Values estimated by a neural network for real and hypothetical materials (not simulated directly).

compound, space group, case, functional, median phonon scattering time for heat-carrying modes [ps]
Pt2GaCrF8, Cmmm, at 300 K, ML-r2SCAN, 7